Crystal; Space group; Functional; Refractive index extrapolated to infinite wavelength
PaHTeS; R3m; ML-r2SCAN shifted to the HSE06 gap + spin-orbit coupling; 3.34
CsLi3Zn6Cu2Au4O8; P42nm; ML-r2SCAN+rVV10 shifted to the HSE06 gap; 2.40
O26H20MnN10S2; C2/m; ML-r2SCAN+rVV10 shifted to the HSE06 gap; 1.65
tetragonal Ca2SiAs2O7; #113; ML-r2SCAN shifted to the HSE06 gap; 1.79
monoclinic LaAc5N6; #12; ML-r2SCAN+rVV10 shifted to the HSE06 gap; 2.98
orthorhombic C2H8Br3CuPO; #60; ML-r2SCAN+rVV10 shifted to the HSE06 gap; 1.81
Li2NiNbO4; Pnma; ML-r2SCAN+U shifted to the HSE06 gap; 2.30
monoclinic AuVO4; #9; ML-r2SCAN+rVV10 shifted to the HSE06 gap; 2.23